Machine-learning estimates for known or invented materials (not simulated directly)

Q: What does ML-r²SCAN give for the (11-20) surface of EuFeO3 in P63cm?
A: The VBM depth below vacuum is 4.8 eV.

Task: estimate the ML-r²SCAN result for the (001) surface of CaSeO4 in Pnma.
Answer: VBM depth below vacuum 8.2 eV